bilayer CuC2Te2O6F6 | ML-r²SCAN+rVV10 (remark: this method failed a lab check) | interlayer separation energy: 0.28 J/m²
bilayer Mn2SbSe2 | ML-r²SCAN+rVV10 (remark: this method failed a lab check) | interlayer separation energy: 0.46 J/m²
bilayer ZrOsS4 | ML-r²SCAN+rVV10 (remark: this method failed a lab check) | interlayer separation energy: 0.33 J/m²
bilayer TiTeSe4 | ML-r²SCAN+rVV10 (remark: this method failed a lab check) | interlayer separation energy: 0.29 J/m²